About these data: all values are estimated by a machine-learned model of the named method and are neither calculated nor measured. Some random noise has been added.

ML-predicted HSE06 | a defect pair in orthorhombic Si2N2O with one F atom in an interstitial position next to the W-on-Si substitution (remark: all defects neutral) | pairwise binding energy | 3.2 eV
Estimated binding energy (separated minus paired, all defects neutral) for Cu2O containing one Ni atom in an interstitial position and a single Bi atom replacing Cu as nearest neighbours (ML-predicted HSE06): about 1.43 eV.
Going by ML-predicted HSE06, the neutral-pair binding energy for the 1NN complex of an extra Ag atom between lattice sites with one O atom in an interstitial position in GeO2 (P42/mnm) should be 2.3 eV.
The complex binding energy (sum of the two neutral formation energies minus that of the neutral pair) obtained with ML-predicted HSE06 for the product of the Nb_i defect falling into a vacancy on the La sublattice in La2O3 (P-3m1) is 8.91 eV.
Density functional theory with ML-predicted HSE06 puts the neutral binding energy (referenced to the two isolated neutral defects, positive if pairing is favoured) for the nearest-neighbour pair of Ag occupying one Mg site and an interstitial Fe atom in rock-salt MgO at about 5.5 eV.
In the ML-predicted HSE06 description of the nearest-neighbour configuration of the Fe_Ga substitutional defect and an interstitial Cr atom in wurtzite GaN, the binding energy (energy released when two neutral defects form a neutral pair) is about 2.63 eV.
ML-predicted HSE06 puts the pair stabilization energy (energy saved by combining two neutral defects into a neutral complex) for a defect pair in monolayer MoSe2 with the Ti-on-Mo substitution next to substitutional Cl on the Se site at about 2.0 eV.
ML-predicted HSE06 predicts the pair dissociation energy (energy needed to split the neutral pair into isolated neutral defects) for an interstitial Cr atom immediately neighbouring Zn at a site normally held by Si in 3C-SiC to be about 3.4 eV.
